Surrogate-model predictions

crystal; method; remark; result
Cu2SnTe3(010) (Imm2)/LuPO4(100) (I41/amd) interface; estimated r2SCAN+rVV10; this method failed a lab check: work of separation; interface separation energy 0.5 J m-2
Bi(0001) coating on C54-structured TiSi2(001); estimated r2SCAN+rVV10; this method has passed no lab check, and failed one on pairs that react; work of interfacial separation per unit area 1 J m-2